Task: estimate the ML-r2SCAN with hybrid band edges result for amorphous Hf0.6Pr0.4O1.8 on a GaN substrate (remark: a learned potential made the glass; this method failed a lab check; 4f levels left out).
Answer: electron barrier 1.78 eV

Q: What does ML-r2SCAN with hybrid band edges give for amorphous La0.8Zr0.2O1.6 on a GaN substrate (remark: a learned potential made the glass; this method failed a lab check)?
A: The electron barrier is 1.75 eV.

Q: What does ML-r2SCAN with hybrid band edges give for amorphous Y0.7Si0.3O1.65 on an InSb substrate (remark: a learned potential made the glass; this method failed a lab check)?
A: The electron barrier is 3.58 eV.

Q: What does ML-r2SCAN with hybrid band edges give for amorphous Pr0.7Be0.3O1.35 on a 4H-SiC substrate (remark: a learned potential made the glass; this method failed a lab check; 4f levels left out)?
A: The electron barrier is 0.31 eV.

Q: What does ML-r2SCAN with hybrid band edges give for amorphous Be0.7Zr0.3O1.3 on an InAs substrate (remark: a learned potential made the glass; this method failed a lab check)?
A: The electron barrier is 3.65 eV.

Task: estimate the ML-r2SCAN with hybrid band edges result for amorphous Pr0.6Al0.4O1.5 on a 4H-SiC substrate (remark: a learned potential made the glass; this method failed a lab check; 4f levels left out).
Answer: electron barrier 0.58 eV

Q: What does ML-r2SCAN with hybrid band edges give for amorphous Ta0.5Ti0.5O1.64N0.41 on a GaN substrate (remark: a learned potential made the glass; this method failed a lab check)?
A: The electron barrier is 0.50 eV.

Task: estimate the ML-r2SCAN with hybrid band edges result for amorphous Mg2Y2O5 on 4H-SiC (remark: a learned potential made the glass; this method failed a lab check).
Answer: electron barrier 0.01 eV